ML-r2SCAN gives Ni2Si deposited on AlN(10-10) a specific interface energy γ_i of 2.38 J m-2.